Estimated by a model fitted to DFT

Calculations on orthorhombic PbO(100) covered by cubic Pd(100) with ML-predicted r²SCAN+rVV10 (remark: this method failed a lab check: work of separation) yield a work of separation of 1.36 J m⁻².
Calculations on the Ce(001)–Mg-ended aluminium diboride-structured MgB2(0001) interface with ML-predicted r²SCAN+rVV10 (remark: this method has passed no lab check, and failed one on pairs that react) yield a work of separation of 1.88 J m⁻².